At the ML-r2SCAN and r2SCAN+rVV10 level, LaBiS₃ [P2₁/m, no. 11] shows a static dielectric constant of 37.7. At the ML-r2SCAN level, MgCdS₂ [R3m, no. 160] shows a static dielectric constant of 7.5. At the ML-r2SCAN level, Ba₄TiTe₄Pt₃O₂₄ [P-31c, no. 163] shows a static dielectric constant of 11.2. According to ML-r2SCAN+U and HSE06, BiCrF6 [R-3] has a static dielectric constant of 9.5. At the ML-r2SCAN level, Si₃C₂ [Pnna, no. 52] shows a static dielectric constant of 12.4. At the ML-r2SCAN level, CaCd₂WO₆ [R3, no. 146] shows a static dielectric constant of 22.3. At the ML-HSE06 level, TlPuVO₆ [C2, no. 5] shows a static dielectric constant of 16.0. At the ML-PBEsol+U level, pyrochlore Lu₂Ru₂O₇ shows a static dielectric constant of 21.0. At the ML-r2SCAN level, Rb₂LiRhF₆ [P2₁, no. 4] shows a static dielectric constant of 6.49. At the ML-r2SCAN and r2SCAN+rVV10 level, Nd(SO4)2·4H2O [Fddd] shows a static dielectric constant of 6.7. According to ML-HSE06+D3, AlDyP₂ [R3m, no. 160] has a static dielectric constant of 14.9. At the ML-r2SCANh level, Mg₁₂Zn₈Te₁₅S₅ [C222₁, no. 20] shows a static dielectric constant of 8.2. At the ML-r2SCAN+U and HSE06 level, SnCr2O4 [Fd-3m] shows a static dielectric constant of 13.3. According to ML-r2SCAN and r2SCAN+rVV10, Rb2PtCl4 [P4/mmm] has a static dielectric constant of 4.32. At the ML-r2SCAN0 level, Rb₆PmDyV₄O₁₆ [P-1, no. 2] shows a static dielectric constant of 9.1. At the ML-r2SCAN and HSE06 level, RbTlGa₂F₈ [I-4, no. 82] shows a static dielectric constant of 10.2. At the ML-r2SCAN level, Ca₂GaSbO₆ [Fm-3m, no. 225] shows a static dielectric constant of 21.6. According to ML-r2SCAN, Y₂W₂O₉ [P2₁/c, no. 14] has a static dielectric constant of 21.4. At the ML-r2SCAN level, Cd2Ga3B9O20 [P21/c] shows a static dielectric constant of 8.4. At the ML-r2SCAN+D4 level, LiI [I4/mmm, no. 139] shows a static dielectric constant of 15.8. According to ML-r2SCAN+U and HSE06, CuMgMn₄O₈ [P1, no. 1] has a static dielectric constant of 11.8. At the ML-r2SCAN level, Na3Mn2Cr6Ag3S16 [P-1] shows a static dielectric constant of 16.2. According to ML-r2SCAN+U and HSE06, BaCr₈Au₃S₆O₈ [Imm2, no. 44] has a static dielectric constant of 14.0. According to ML-r2SCAN+U, with HSE06's ε∞, LaTcO₅ [P2₁, no. 4] has a static dielectric constant of 10.4. According to ML-r2SCAN and r2SCAN+rVV10, Cs₂GaAlTe₄ [C2, no. 5] has a static dielectric constant of 8.0. According to ML-r2SCAN, Zn₃GaB₆PO₁₂ [R3m, no. 160] has a static dielectric constant of 7.9. According to ML-r2SCAN, K₃Rb₃La₂Bi₄O₁₂ [Pmn2₁, no. 31] has a static dielectric constant of 11.7. At the ML-PBEsol level, BaGd2O4 [Pnma] shows a static dielectric constant of 21.8. According to ML-r2SCAN and r2SCAN+rVV10, GeF4 [I4/mmm] has a static dielectric constant of 7.4. At the ML-r2SCAN0 level, CaDy₂O₄ [Pnma, no. 62] shows a static dielectric constant of 22.0. At the ML-r2SCAN+U, with HSE06's ε∞ level, ScVAgO₄ [P312, no. 149] shows a static dielectric constant of 27.6. At the ML-PBEsol+U level, RbEuO₂ [R-3m, no. 166] shows a static dielectric constant of 16.5.